| Formula | Symmetry | Theory | Remark | Predicted band gap [eV] |
|---|---|---|---|---|
| LaYAl₆Sn₂S₁₄ | Pm | ML-HSE06 | - | 3.29 |
| TlSi₃O₆F | R3̄ | ML-HSE06 | - | 5.51 |
| barium actinium silver sulfide (BaAcAgS₃) | C2/m | ML-HSE06 | - | 2.03 |
| francium gold selenide (FrAuSe₂) | P4/mbm | ML-HSE06 | - | 1.70 |
| potassium hexabromotellurate(IV) | P2₁/c | ML-HSE06 | - | 2.89 |
| Sr₃Cu₂Al₂O₅Se₂ | I4/mmm | ML-HSE06 | - | 2.60 |
| yttrium iridium oxide (Y₂IrO₆) | P4₂/mnm | ML-HSE06 | - | 1.66 |
| K₂Na₃La₃Y₂Mg₅Te₁₅ | P1̄ | ML-DD-r²SCANH with spin-orbit coupling | - | 2.36 |
| C24Ag26N4O14Zn | P-1 | ML-HSE06 | - | 1.55 |
| Te2Al2SeS3 | C2 | ML-HSE06 | - | 1.56 |
| yttrium magnesium sulfide (Y₄Mg₃S₉) | I4₁/amd | ML-HSE06 | - | 2.76 |
| C17H21N | P-1 | ML-HSE06 | - | 4.15 |
| LaBiZnO4 | P21/c | ML-HSE06 | - | 3.73 |
| chromium tin oxide (Cr₄SnO₇) | Pmn2₁ | ML-GW (G0W0@HSE06) | - | 2.74 |
| TlSc₂Ga₂O₆(AsO₄) | R3̄ | ML-HSE06 | - | 3.58 |
| silver titanium molybdenum oxide (AgTiMoO₆) | P1 | ML-DD-RSH-CAM with spin-orbit coupling | - | 2.07 |
| Ta12Rh2PbO8 | C2/m | ML-HSE06 | - | 0.00 |
| Na₃Ti₂Si₂O₈(PO₄) | Pnc2 | ML-HSE06 | - | 4.80 |
| aluminum tantalum nitride (AlTa₃N₆) | Ia3̄ | ML-DD-RSH-CAM with spin-orbit coupling | - | 1.28 |
| VUO2At2 | P4mm | ML-HSE06 | - | 1.73 |
| potassium calcium chloride (KCa₂Cl₅) | Cmcm | ML-HSE06 | - | 6.59 |
| tungsten sulfide (W₇S₃₀) | P1 | ML-DD-r²SCANH with spin-orbit coupling | - | 2.53 |
| samarium manganese oxide (SmMn₂O₆) | Im3̄m | ML-HSE06 | 4f levels left out | 0.00 |
| Zr₅TeS₇O₂ | Cc | ML-GW (G0W0@r²SCAN) | - | 1.57 |
| calcium gallium vanadium oxide (Ca₅Ga₆V₄O₂₄) | C2 | ML-HSE06 | - | 4.59 |
| calcium palladium selenide (Ca₄PdSe₃) | R3̄m | ML-HSE06 | - | 0.97 |
| MgZn₂SeO₆ | C2/c | ML-HSE06 | - | 3.38 |
| Cs2Sn2O3 | I213 | ML-HSE06 | - | 2.07 |
| LN | R3m | ML-HSEsol | - | 4.47 |
| Co15Ni8O32 | Cm | ML-HSE06 | - | 2.01 |
| BaY₂ReIrH₁₂ | R3m | ML-HSE06 | - | 2.58 |
| Na₃Al₂SbO₉ | P3̄m1 | ML-HSE06 | - | 1.37 |